Surrogate-model predictions

Within surrogate r2SCAN, the +2 state of Cu in interstitial configuration in YF3 (Pnma) (orthorhombic) is found to have a migration energy of 1.66 eV.

Within surrogate HSE06, Y on Hf's site next to interstitial O in monoclinic HfO2 (remark: shallow levels aren't counted) is found to have a thermodynamic +1/0 level above the valence band of 1.2 eV.

Substitutional Na on the Mo site as a nearest neighbour of Ti substituting for Mo in bulk 2H-MoS2 was studied in ML-HSE06, where its binding energy (attraction positive) for Na_Mo(-1) + Ti_Mo(0) → Na_Mo–Ti_Mo(-1) equals 0.87 eV.

Within ML-estimated HSE06, a complex of Ge replacing a Sc atom and W on the Sc site in bixbyite Sc2O3 is found to have an energy released by the reaction Ge_Sc(-1) + W_Sc(+1) → Ge_Sc–W_Sc(0) of 0.66 eV.

Substitutional S on the O sublattice next to an O_i interstitial in bixbyite In2O3 was studied in surrogate HSE06 (remark: shallow levels aren't counted), where its energy of the +5/+2 transition above the valence band top equals 0.91 eV.

Within estimated r2SCAN, the K_N-V_N pair in TaN (P-6m2) (WC-type) is found to have a rate-limiting migration barrier of 4.29 eV.

Within surrogate HSE06, the Al_Zr-Nb_Si complex in ZrSiO4 (I41/amd) is found to have an energy released by the reaction Al_Zr(-1) + Nb_Si(-1) → Al_Zr–Nb_Si(-2) of 0.15 eV.

Within ML-predicted HSE06, substitutional P on the N sublattice beside substitutional Ag on the Ga sublattice in alpha-GaN (remark: shallow levels aren't counted) is found to have a ε(-1/-2) above the valence band maximum of 2.1 eV.

Na at an interstitial site and the Sr_Ge substitutional defect on neighbouring sites in zinc-blende SiGe (an ordered alloy) was studied in ML-HSE06 (remark: shallow levels aren't counted), where its +1/0 level below the conduction band minimum equals 0.76 eV.

Al on Sn's site next to La on Sn's site in litharge-type SnO was studied in ML-predicted HSE06, where its binding energy for Al_Sn(+1) + La_Sn(+1) → Al_Sn–La_Sn(+2) equals 0.01 eV.

Within ML-HSE06, Mn on Al moving with a neighbouring V_Al [+1] in Al2O3 (θ-phase) is found to have a rate-limiting migration barrier of 3.12 eV.

Within ML-estimated HSE06, an O self-interstitial paired with a vanadium interstitial defect in cubic Y$_{2}$O$_{3}$ (Ia$\bar{3}$) is found to have an E$_{bind}$ (energy cost of separating the pair) for n-type limit, E$_{F}$ = E$_{c}$ of -0.18 eV.

The vanadium interstitial neighboring a substitutional Sb dopant in Ge was studied in ML-estimated hybrid DFT (HSE06), where its pairing energy (neutral pair from neutral constituents, positive if bound) equals 0.28 eV.

The As_N-Re_B complex in cubic BN was studied in ML-predicted HSE06 (remark: shallow levels aren't counted), where its ε(+1/0) − E_V equals 3.77 eV.

A complex of a selenium atom occupying a carbon site and tin substituting for carbon in diamond was studied in surrogate HSE06, where its binding energy of the pair in charge state +2 equals -1.62 eV.

Within estimated HSE06, one Si atom in place of a host Cd atom and substitutional Sn on the Cd site on neighbouring sites in cubic CdTe (remark: shallow levels aren't counted) is found to have a transition level above valence band (+2/0) of 1.31 eV.

The nearest-neighbour configuration of one C atom in place of a host Ti atom and a single Ti vacancy in rutile TiO2 was studied in surrogate HSE06, where its binding energy (positive if they attract) (C_Ti(+2) + v_Ti(0) → C_Ti–v_Ti(+2)) equals 0.96 eV.

An interstitial Cr atom and Hf substituting for C side by side in 3C-SiC (F-43m) was studied in estimated HSE06, where its binding energy of the pair in charge state +2 equals 0.94 eV.

The Be_Si-Si_Hf pair in hafnon, HfSiO4 was studied in estimated HSE06, where its binding energy associated with Be_Si(-2) + Si_Hf(0) → Be_Si–Si_Hf(-2) equals 0.69 eV.

Within estimated HSE06, B on In's site next to Sr on Ga's site in InGaZnO4 (P2/m) (an ordered alloy) (remark: shallow levels aren't counted) is found to have a location of ε(+1/0) above the valence band edge of 0.59 eV.

Within ML-predicted HSE06, the As_Zn-Fe_Zn complex in zincite (ZnO) (remark: shallow levels aren't counted) is found to have a location of ε(+3/+2) above the valence band edge of 1.24 eV.

Within ML-predicted HSE06, an extra O atom between lattice sites adjacent to Y substituting for Ga in β-Ga2O3 (remark: shallow levels aren't counted) is found to have a CBM-referenced depth of ε(+1/0) of 2.77 eV.

Ge on the Si sublattice next to substitutional Ca on the Si site in β-Si3N4 was studied in ML-predicted HSE06, where its defect-pair binding energy for Ca_Si(-1) + Ge_Si(0) → Ca_Si–Ge_Si(-1) equals 0.09 eV.

Within ML-HSE06, Ti at a site normally held by Ce and C occupying one O site side by side in ceria (CeO2) is found to have a charge-neutral pair binding energy of 1.4 eV.

Be on Si's site next to Zn on Si's site in orthorhombic Si2N2O was studied in surrogate HSE06, where its binding energy, neutral complex from neutral partners equals 1.22 eV.

The Sb_Zr-Sc_Zr complex in monoclinic ZrO2 was studied in estimated HSE06, where its binding energy of the neutral pair equals 3.55 eV.

K substituting for Sn and Ag on the Sn sublattice on neighbouring sites in rutile SnO2 (P42/mnm) was studied in ML-predicted HSE06, where its binding energy of the neutral pair equals 1.83 eV.

A nearest-neighbor pair of a H interstitial and interstitial Be in CuAu-I ordered InGaAs2 (P-4m2) (an ordered alloy) was studied in ML-predicted HSE06 (remark: shallow levels aren't counted), where its thermodynamic charge transition level (+3/+1) from the valence band equals 0.25 eV.

One Re atom in place of a host W atom adjacent to substitutional Mg on the W site in bulk 2H-WS2 was studied in surrogate HSE06, where its binding energy (positive if they attract) (Mg_W(-1) + Re_W(+1) → Mg_W–Re_W(0)) equals 0.77 eV.

Diffusing W interstitials [0] in GaAs (zinc-blende) was studied in ML-r2SCAN, where its migration barrier equals 1.19 eV.

Se at a site normally held by Si next to the Co interstitial in c-Si was studied in ML-estimated HSE06 (remark: shallow levels aren't counted), where its depth of the +1/0 level below the CBM equals 0.12 eV.

Ca on Sr's site next to W on Sr's site in tetragonal SrTiO3 was studied in ML-HSE06, where its binding energy (attraction positive) for Ca_Sr(0) + W_Sr(+4) → Ca_Sr–W_Sr(+4) equals 0.09 eV.